According to ML-r²SCAN+rVV10, SnO monolayer in contact with Cu3Au(111) has a Wad (unrelaxed) of 1.19 J m⁻².